Rough figures, taken from calculations and perturbed at random.

The approximate r2SCAN with HSE06 band edges number for the n-SBH of AlGaN2(0001) covered by TaC (remark: this method failed its lab check) is about 1.71 eV.
Method: approximate r2SCAN (VASP, relaxed); property: dopant segregation energy referenced to the bulk; structure: Se for Si in plane 1 (site 1, with 3 Ti, 2 Ge and 1 Si as neighbours) at a contact of amorphous Ti0.50(Si,Ge)0.50 on Si0.5Ge0.5, sample 2; value: -2.23 eV.
With exchange and correlation described by approximate DFT-HSE06, the metastable E_CBM - E(−/0) for F on O's site next to Mg on Hf's site in HfZrO4 (Pc, an ordered alloy) is 5.06 eV.
[approximate r2SCAN+rVV10] The work of separation W_sep for C2/c BiVO4(010) on R-3m Bi2Te2S(0001) is about 0.07 J/m^2.
